These calculated values have been blurred a little, so none is exact

{"compound": "Hf0.5Zr0.5O2 in hafnia's polar orthorhombic form, with Hf and Zr in alternate (001) planes", "system": "substitutional Al on the Hf sublattice next to W substituting for Hf", "method": "approximate HSE06", "binding energy when E_F lies at mid-gap [eV]": 0.5}
{"compound": "zinc-blende GaP", "system": "Si at a Ga site beside O on the P site", "method": "approximate HSE06", "neutral-state association energy [eV]": 1.53}
{"compound": "monoclinic HfO2", "system": "nearest-neighbor pair of a W atom occupying a Hf site and a Si atom occupying a Hf site", "method": "approximate HSE06", "remark": "some electrons of Si_Hf(-2) may be the host's own", "defect-pair binding energy for Si_Hf(-2) + W_Hf(-1) + e⁻ → Si_Hf–W_Hf(-4) [eV]": -0.22}
{"compound": "bulk 2H-MoS2", "system": "first-neighbour pair formed by Ta at a site normally held by Mo and a vacancy left by a missing S atom", "method": "approximate HSE06", "complex binding energy with E_F at mid-gap [eV]": 0.22}
{"compound": "wurtzite GaN", "system": "complex of a Mg atom occupying a Ga site and a Sc atom occupying a Ga site", "method": "approximate HSE06", "binding energy at E_F = mid-gap [eV]": 0.53}
{"compound": "θ-Al2O3", "system": "complex of an empty Al lattice site and a vacant O site at nearest-neighbour separation", "method": "approximate HSE06", "binding energy of the pair in charge state +2 [eV]": 1.72}
{"compound": "sphalerite-type CdTe", "system": "indium atom occupying a cadmium site paired with a V_Te vacancy", "method": "approximate HSE06", "binding energy in the neutral charge state [eV]": 0.7}
{"compound": "zinc-blende BAs", "system": "C_As substitution next to Si in place of one As atom", "method": "approximate HSE06", "neutral complex dissociation energy [eV]": -1.02}
{"compound": "monoclinic Ga2O3", "system": "complex of Li substituting for Ga and N in place of one O atom", "method": "approximate HSE06", "complex binding energy for total charge +3 [eV]": 4.36}
{"compound": "cubic Sc2O3", "space_group": "Ia-3", "system": "1NN complex of N at a site normally held by O with a vacant Sc site", "method": "approximate HSE06", "complex binding energy, N_O(-1) + v_Sc(-3) → N_O–v_Sc(-4) [eV]": -1.23}
{"compound": "4H-SiC", "system": "Al at a Si site paired with a Sc atom occupying a Si site", "method": "approximate HSE06", "energy gain upon Al_Si(0) + Sc_Si(0) → Al_Si–Sc_Si(0) [eV]": 0.45}
{"compound": "zinc-blende InP", "system": "C atom occupying a P site next to the In vacancy", "method": "approximate HSE06", "remark": "C_P–v_In(0) can rearrange into a lower defect; C_P–v_In can rearrange into a lower defect; v_In(0) can rearrange into a lower defect; the host may rearrange around v_In(0); v_In can rearrange into a lower defect", "binding energy, neutral complex from neutral partners [eV]": 1.16}